Approximate values from a learned model (not calculations):

ML-DFT (r2SCAN) run on orthorhombic TiRuGe (Pnma) finished: ΔEf = -0.65 eV atom⁻¹